Formula, Symmetry, Case, Theory, Result
Y3Mg9Ga9Ir5, #166, -, ML-DFT-r2SCAN, imaginary part of the dielectric constant due to interband transitions at 1.25 eV 28.7
TmAsO3, Pnma, at 300 K, ML-r2SCAN+U, lattice thermal conductivity κl in the c direction 5.9 W/m-K
Cu6SnGe2Ir3Pd12, #225, -, ML-DFT-r2SCAN, crystallographic density Dx 12.3 g/cm^3
TiIrRh2, #225, -, ML-DFT-r2SCAN, imaginary part of the dielectric constant due to interband transitions at 1 eV 52.3